{"formula": "Rb₂PdTe₂", "sg": "#71", "case": "Hᵢ center", "xc": "an ML model of the study of a defect (r2SCAN+rVV10, against HSE06's band edges)", "remark": "further charges may be stable", "formation energy of the defect with the Fermi level at mid-gap, under growth conditions that favour it [eV]": 1.74}
{"formula": "W2NCl9", "sg": "P21/c", "case": "interstitial H", "xc": "an ML model of the study of a defect (r2SCAN+rVV10, against HSE06's band edges, with one trapped carrier's self-interaction removed)", "remark": "further charges may be stable", "formation energy of the defect with the Fermi level at mid-gap, under growth conditions that favour it [eV]": -0.01}
{"formula": "ordered Ba₀.₅Sr₀.₅Ta₂O₆", "sg": "#1", "case": "Ta_Sr center, defect formation energy minimized over growth conditions", "xc": "ML-r2SCAN with HSE06 band edges", "remark": "further charges may be stable", "ΔHf (EF = E_VBM + Eg/2) [eV]": -2.18}
{"formula": "BaZn₂(PO₄)₂", "sg": "#14", "case": "Mn_Zn center, defect formation energy minimized over growth conditions", "xc": "ML-r2SCAN with HSE06 band edges", "remark": "further charges may be stable", "ΔHf (EF = E_VBM + Eg/2) [eV]": 0.06}
{"formula": "PScO₃", "sg": "#146", "case": "V_P center, defect formation energy minimized over growth conditions", "xc": "ML-r2SCAN with HSE06 band edges", "remark": "further charges may be stable", "ΔHf (EF = E_VBM + Eg/2) [eV]": 1.69}
{"formula": "Ba₂ScAg₅Se₆", "sg": "#12", "case": "V_Ba center, defect formation energy minimized over growth conditions", "xc": "ML-r2SCAN with HSE06 band edges", "remark": "further charges may be stable", "ΔHf (EF = E_VBM + Eg/2) [eV]": -0.13}
{"formula": "Al₅As₃S₃", "sg": "#25", "case": "Hᵢ center, defect formation energy minimized over growth conditions", "xc": "ML-r2SCAN with HSE06 band edges", "remark": "further charges may be stable", "ΔHf (EF = E_VBM + Eg/2) [eV]": 1.15}
{"formula": "Sr2IrTaO6", "sg": "C2/m", "case": "N on O's site, in the growth that favours it most", "xc": "ML-r2SCAN with HSE06 band edges", "remark": "further charges may be stable", "ΔHf (EF = E_VBM + Eg/2) [eV]": 2.62}
{"formula": "Cd₃Te₂S", "sg": "#36", "case": "Cd_S center, defect formation energy minimized over growth conditions", "xc": "ML-r2SCAN+rVV10 with HSE06 band edges", "remark": "further charges may be stable", "ΔHf (EF = E_VBM + Eg/2) [eV]": 1.54}
{"formula": "Ca₅CdGeP₆", "sg": "#198", "case": "V_P center, defect formation energy minimized over growth conditions", "xc": "ML-r2SCAN with HSE06 band edges", "remark": "further charges may be stable", "ΔHf (EF = E_VBM + Eg/2) [eV]": 1.13}
{"formula": "HfP₂S₆", "sg": "#43", "case": "I_S center, defect formation energy minimized over growth conditions", "xc": "ML-r2SCAN+rVV10 with HSE06 band edges", "remark": "further charges may be stable", "ΔHf (EF = E_VBM + Eg/2) [eV]": 1.73}
{"formula": "CaV₃O₈", "sg": "#8", "case": "v_Ca center", "xc": "an ML model of the study of a defect (r2SCAN, against HSE06's band edges)", "remark": "further charges may be stable", "formation energy of the defect with the Fermi level at mid-gap, under growth conditions that favour it [eV]": 1.45}
{"formula": "cadmium tin phosphide", "sg": "#122", "case": "Cd_Sn center, defect formation energy minimized over growth conditions", "xc": "ML-r2SCAN+rVV10 with HSE06 band edges", "remark": "further charges may be stable", "ΔHf (EF = E_VBM + Eg/2) [eV]": 1.26}
{"formula": "ordered Mg₀.₅Zn₀.₅Se", "sg": "#115", "case": "V_Zn center, defect formation energy minimized over growth conditions", "xc": "ML-r2SCAN+rVV10 with HSE06 band edges", "remark": "further charges may be stable", "ΔHf (EF = E_VBM + Eg/2) [eV]": 1.59}
{"formula": "MgHgS2", "sg": "R3m", "case": "Zr on S's site, in the growth that favours it most", "xc": "ML-r2SCAN with HSE06 band edges", "remark": "further charges may be stable", "ΔHf (EF = E_VBM + Eg/2) [eV]": 3.75}
{"formula": "aluminum arsenide", "sg": "#216", "case": "Feᵢ center, defect formation energy minimized over growth conditions", "xc": "ML-r2SCAN with HSE06 band edges", "remark": "further charges may be stable", "ΔHf (EF = E_VBM + Eg/2) [eV]": 2.16}
{"formula": "MgThN₂", "sg": "#166", "case": "Th_Mg center, defect formation energy minimized over growth conditions", "xc": "ML-r2SCAN with HSE06 band edges", "remark": "further charges may be stable", "ΔHf (EF = E_VBM + Eg/2) [eV]": -0.94}
{"formula": "KZnP", "sg": "#194", "case": "Al_Zn center", "xc": "an ML model of the study of a defect (r2SCAN, against HSE06's band edges)", "remark": "further charges may be stable", "formation energy of the defect with the Fermi level at mid-gap, under growth conditions that favour it [eV]": 0.48}
{"formula": "yttrium oxyfluoride", "sg": "#129", "case": "Y-site vanadium, defect formation energy minimized over growth conditions", "xc": "ML-r2SCAN with HSE06 band edges", "remark": "further charges may be stable", "ΔHf (EF = E_VBM + Eg/2) [eV]": 1.61}
{"formula": "calcium metagermanate", "sg": "#62", "case": "Hᵢ center", "xc": "an ML model of the study of a defect (r2SCAN, against HSE06's band edges)", "remark": "further charges may be stable", "formation energy of the defect with the Fermi level at mid-gap, under growth conditions that favour it [eV]": 0.50}
{"formula": "lead carbonate", "sg": "#62", "case": "Tl_Pb center, defect formation energy minimized over growth conditions", "xc": "ML-r2SCAN with HSE06 band edges", "remark": "further charges may be stable", "ΔHf (EF = E_VBM + Eg/2) [eV]": -0.05}
{"formula": "cerium(III) phosphate", "sg": "#36", "case": "N_P center, defect formation energy minimized over growth conditions", "xc": "ML-r2SCAN with HSE06 band edges", "remark": "further charges may be stable", "ΔHf (EF = E_VBM + Eg/2) [eV]": 3.91}
{"formula": "InAl₂Sb₃", "sg": "#115", "case": "Hᵢ center", "xc": "an ML model of the study of a defect (r2SCAN+rVV10, against HSE06's band edges)", "remark": "further charges may be stable", "formation energy of the defect with the Fermi level at mid-gap, under growth conditions that favour it [eV]": 1.56}
{"formula": "Y₃GaO₆", "sg": "#36", "case": "Sc_Y center, defect formation energy minimized over growth conditions", "xc": "ML-r2SCAN with HSE06 band edges", "remark": "further charges may be stable", "ΔHf (EF = E_VBM + Eg/2) [eV]": 0.37}